Properties predicted by machine learning

Task: estimate the ML-HSE06 + spin-orbit coupling result for the ZnS/AlxGa1−xSb (x = 0.875) heterojunction, coherently strained to (110)-oriented GaSb (remark: this method failed a lab check).
Answer: electron barrier from the first layer into the second 1.12 eV

Q: What does ML-r2SCAN give for amorphous Si41La38Al21 oxide (remark: a learned potential made the glass)?
A: The estimated gap with tail states is 4.46 eV.

Q: What does ML-r2SCAN+rVV10 give for 2L-YPS4 (remark: this method failed a lab check)?
A: The work of separation is 0.217 J/m².

Q: What does ML-r2SCAN+U give for monoclinic Na2MgScF7 (space group Cm)?
A: The hole mass is 11.2 m_e.

Q: What does ML-r2SCAN give for Ca2N on GaSb(110)?
A: The interface energy is -0.48 J/m².

Task: estimate the ML-HSE06 + spin-orbit coupling result for the GaP/InAs heterojunction, coherently strained to (001)-oriented GaAs (remark: this method failed a lab check).
Answer: electron barrier from the first layer into the second -0.65 eV

Q: What does ML-r2SCAN give for Si at infinite dilution in hexagonal Ti (space group P63/mmc)?
A: The heat of solution from its element is -1.37 eV.

Q: What does ML-r2SCAN give for amorphous Co68B18C14 (remark: a learned potential made the glass; the modulus is about 15% above a fully relaxed glass's)?
A: The Young's modulus is 192 GPa.

Task: estimate the ML-r2SCAN with HSE06 band edges result for Nb3Ga2/CdS(0001) (remark: this method failed a lab check).
Answer: electron barrier -0.16 eV

Q: What does ML-r2SCAN+rVV10 give for amorphous Zn51Mg21Al18Sn10 oxide (remark: a learned potential made the glass)?
A: The formation energy is -2.17 eV/atom.

Q: What does ML-r2SCAN give for cubic K2TlRhBr6 (space group Fm-3m)?
A: The mean electron mass is 0.56 electron masses.

Q: What does ML-r2SCAN+rVV10 give for the body-centered cubic Ta(110)/monoclinic ZnSiO3(010) interface (remark: this method failed a lab check)?
A: The work of separation is 2.14 J/m².

Task: estimate the ML-r2SCAN+rVV10 result for a ZrC(100) contact to single-layer ZrNCl.
Answer: unrelaxed work of separation 0.52 J/m²

Task: estimate the ML-HSE06 result for orthorhombic AuGaBi3 (space group Ima2).
Answer: estimated band gap 0.00 eV

Task: estimate the ML-HSE06 result for trigonal Y2SiCl2 (space group P-3m1).
Answer: electronic permittivity 9.9

Q: What does ML-G0W0 with spin-orbit coupling give for monoclinic Ag2HgSnSe2Te2 (space group C2)?
A: The estimated band gap is 0.30 eV.